Surrogate-model predictions

estimated r2SCAN+rVV10 gives HgIn(10-14) [R-3m] on Sb₂Te(0001) [P-3m1] a work of separation of 0.62 J/m2.

estimated r2SCAN+rVV10 predicts that R-3m PdCoO2(0001) on Fm-3m Mg2Sn(111) (remark: this method failed a lab check: work of separation) has a work of separation of 3.13 J/m2.

estimated r2SCAN+rVV10 gives IrSi(101) [Pnma] on LaBi(100) [Fm-3m] a work of separation of 1.71 J/m2.

estimated r2SCAN+rVV10 predicts that CdS(110) [F-43m] on Cu₂GeS₃(010) [Cc] has a work of separation of 0.49 J/m2.